Sc4C3(110) (I-43d)/MgAl2O4(111) (Fd-3m) interface
functional: ML-r2SCAN+rVV10 with HSE06 band edges
valence offset (film less substrate): 4.95 eV

tungsten digermanide (space group P6_222), V_Ge migration, path: the easiest
functional: ML-r2SCAN on a learned potential's paths
migration barrier: 0.52 eV

BiScMoO6 (space group P-31c), (0001) surface, from the bulk band edges
functional: ML-r²SCAN
ionization potential: 4.96 eV

GeO2(100) (P4_2/mnm)/CdS(100) (F-43m) interface
functional: ML-r2SCAN+rVV10 with HSE06 band edges
valence offset (film less substrate): -2.54 eV